## MoCu2Au15In2 (C2/m), (100) surface
ML-RPBE results
RPBE ΔE_ads(*H): 0.28 eV